Estimates for ideal, clean interfaces

## Na (110)–WSi2 (110) (molybdenum disilicide structure) interface
ML-predicted r2SCAN+rVV10 results
remark: this method has passed no lab check, and failed one on pairs that react
work of separation: 1.37 J/m^2

## P-3m1 CaMg2Bi2(10-11) on R-3m Bi2Se3(0001)
ML-predicted r2SCAN+rVV10 results
work of separation: 0.34 J/m^2

## Pnma Pt2Ge3(100) on R-3m LiRhO2(0001)
ML-predicted r2SCAN+rVV10 results
remark: this method failed a lab check: work of separation
work of separation: 0.8 J/m^2

## Fm-3m Pb (111)/P63mc BeO (0001)A interface
ML-predicted r2SCAN+rVV10 results
remark: this method failed a lab check: work of separation
work of separation: 0.56 J/m^2

## P63/mmc Ta2AlC (0001)/Fm-3m RbH (110) interface
ML-predicted r2SCAN+rVV10 results
remark: this method failed a lab check: work of separation
work of separation: 0.57 J/m^2

## P63/m Nb3Se4 (11-20)/Pm-3n Mo3Ga (111) interface
ML-predicted r2SCAN+rVV10 results
work of separation: 2.26 J/m^2

## C2/m CuAl (001)/Im-3m Na (100) interface
ML-predicted r2SCAN+rVV10 results
work of separation: 1.44 J/m^2

## Pnma IrGe (001)/R-3m SrSn2As2 (0001) interface
ML-predicted r2SCAN+rVV10 results
work of separation: 1.24 J/m^2

## Rh (001)–TiSi2 (010) (C49 structure) interface
ML-predicted r2SCAN+rVV10 results
remark: this method has passed no lab check, and failed one on pairs that react
work of separation: 5.4 J/m^2

## P63/mmc ZrNi3 (0001)/Pm-3m HoRh (110) interface
ML-predicted r2SCAN+rVV10 results
work of separation: 3.31 J/m^2

## I-42d AgGaS2 (110)/Fdd2 Ag2O3 (010) interface
ML-predicted r2SCAN+rVV10 results
work of separation: 2.13 J/m^2

## R-3m LaCuO2 (01-12)/P-3m1 BaMg2Bi2 (10-11) interface
ML-predicted r2SCAN+rVV10 results
work of separation: 0.78 J/m^2